orthorhombic IrAgGa4(010) slab in Cmmm, orthorhombic; ML-DFT-r2SCAN; workfunction 4.3 eV